FeBaC<sub>4</sub>O<sub>10</sub> [Pmn2<sub>1</sub>] by ML-hybrid DFT (HSE06) -> electronic permittivity 2.55